# Surrogate-model predictions for materials that may not exist (not first-principles results)

Within ML-DFT-r2SCAN, rhombohedral HfHg₃O₂F₆ in R-3m, rhombohedral is found to have a bandgap (r2SCAN, SOC not included) of 1.3 eV.